Output of a DFT surrogate for possibly hypothetical materials (not simulated directly).

- Ti2Mn2AlGa (P-62m), Mn and Ti on each other's sites, charge: 0: ML-r2SCAN close anti-site pair energy 0.66 eV